{"compound": "Bi8SiAs3Se4", "space_group": "R-3m", "method": "ML-r2SCAN", "plasma frequency [eV]": 3.80}
{"compound": "ZnAu3", "space_group": "Cmcm", "method": "ML-r2SCAN", "bulk modulus [GPa]": 139}
{"compound": "amorphous Si0.49La0.41Al0.1O1.745", "method": "ML-r2SCAN", "remark": "a learned potential made the glass", "formation energy [eV/atom]": -3.32}
{"compound": "I4/mmm In(101) on Cm InGa3N4(010) [wurtzite (11-20)]", "method": "ML-r2SCAN+rVV10", "remark": "this method failed a lab check", "work of separation [J/m²]": 1.32}
{"compound": "AgPbPuO5", "space_group": "C2/c", "method": "ML-r2SCAN+U", "electron effective mass [electron masses]": 5.9}
{"compound": "BaFe2MoO7", "space_group": "Cmcm", "method": "ML-r2SCAN+U", "formation energy [eV per atom]": -2.12}
{"compound": "TiPtO3", "space_group": "R-3", "method": "ML-HSE06", "estimated band gap [eV]": 1.82}
{"compound": "thulium nitrate", "space_group": "P2_1/c", "method": "ML-r2SCAN and HSE06", "electronic permittivity": 2.51}